Surrogate-model predictions

estimated r²SCAN+rVV10 predicts that P63/mmc Be(10-10) on Pnma CaH2(011) (remark: this method failed a lab check: work of separation) has an interface separation energy of 1.51 J/m^2.

estimated r²SCAN+rVV10 predicts that Pnma PtGe(101) on C2/m Y2Si2O7(010) (remark: this method failed a lab check: work of separation) has an interface separation energy of 1.15 J/m^2.

estimated r²SCAN+rVV10 gives Ir$_3$Ge$_7$(100) (Im$\bar{3}$m) covered by Mo(100) (Im$\bar{3}$m) an interface separation energy of 4.13 J/m^2.

estimated r²SCAN+rVV10 predicts that Bi(01$\bar{1}$2) (R$\bar{3}$m) covered by PrHg(110) (Pm$\bar{3}$m) has an interface separation energy of 1.43 J/m^2.

estimated r²SCAN+rVV10 gives P63/mmc Hf(0001) on Pnma TiSi(001) an interface separation energy of 3.47 J/m^2.

estimated r²SCAN+rVV10 gives Pm-3m TiRu(110) on I4/mcm CuAl2(211) an interface separation energy of 3.85 J/m^2.

estimated r²SCAN+rVV10 predicts that InBi(001) (P4/nmm) covered by Fe(110) (Im$\bar{3}$m) has an interface separation energy of 1.35 J/m^2.

estimated r²SCAN+rVV10 gives the Na(110)/B-type pentoxide-type Ta$_2$O$_5$(110) interface (remark: this method failed a lab check: a work of adhesion's change between two substrates) a work of interfacial separation per unit area of 1.26 J/m^2.

estimated r²SCAN+rVV10 gives Fm-3m Li2O(111) on F-43m BN(111)B an interface separation energy of 2.5 J/m^2.

estimated r²SCAN+rVV10 predicts that V$_2$O$_5$(001) (P2$_1$/m) covered by LuVO$_4$(100) (I4$_1$/amd) has an interface separation energy of 0.64 J/m^2.

estimated r²SCAN+rVV10 gives TlCl(110) (Pm$\bar{3}$m) covered by PdAs$_2$(110) (Pa$\bar{3}$) (remark: this method failed a lab check: work of separation) an interface separation energy of 0.46 J/m^2.

estimated r²SCAN+rVV10 gives SnO(001) (P4/nmm) covered by Na$_2$HgO$_2$(001) (I4/mmm) an interface separation energy of 0.23 J/m^2.

estimated r²SCAN+rVV10 gives P63mc BeO(10-10) on C2/c CaGa4O7(100) an interface separation energy of 1.77 J/m^2.

estimated r²SCAN+rVV10 predicts that B(10$\bar{1}$1) (R$\bar{3}$m) covered by SrCaSn(001) (Pnma) has an interface separation energy of 2.25 J/m^2.

estimated r²SCAN+rVV10 gives BiVO$_4$(010) (Pbcn) covered by K$_2$Pt(110) (Fm$\bar{3}$m) an interface separation energy of 0.78 J/m^2.

estimated r²SCAN+rVV10 gives BaAgP(0001) (P6$_3$/mmc) covered by ZrTe$_5$(010) (Cmcm) (remark: this method failed a lab check: work of separation) an interface separation energy of 0.63 J/m^2.

estimated r²SCAN+rVV10 gives Ba$_3$V$_2$O$_8$(01$\bar{1}$2) (R$\bar{3}$m) covered by ScPd$_3$(100) (Pm$\bar{3}$m) (remark: this method failed a lab check: work of separation) an interface separation energy of 1.08 J/m^2.

estimated r²SCAN+rVV10 gives NdNbO$_4$(22$\bar{1}$) (C2/c) covered by Ba$_2$ZnAs$_2$(110) (Ibam) an interface separation energy of 0.73 J/m^2.

estimated r²SCAN+rVV10 predicts that TiSi$_2$(111) (Fddd) covered by Pd(111) (Fm$\bar{3}$m) has an interface separation energy of 4.04 J/m^2.

estimated r²SCAN+rVV10 gives VTc(111) (Pm$\bar{3}$m) covered by TaSi$_2$(0001) (P6$_4$22) an interface separation energy of 4.83 J/m^2.

estimated r²SCAN+rVV10 predicts that P63/mmc InSe(0001) on I41/amd TiO2(101) has an interface separation energy of 0.28 J/m^2.

estimated r²SCAN+rVV10 gives Pm-3m LiTl(110) on Cmcm Nb2B3(010) an interface separation energy of 2.24 J/m^2.

estimated r²SCAN+rVV10 gives TaO$_2$(110) (P4$_2$/mnm) covered by Sn(101) (I4$_1$/amd) an interface separation energy of 1.06 J/m^2.

estimated r²SCAN+rVV10 predicts that Ti$_3$B$_4$(001) (Immm) covered by Er(10$\bar{1}$0) (P6$_3$/mmc) has an interface separation energy of 2.64 J/m^2.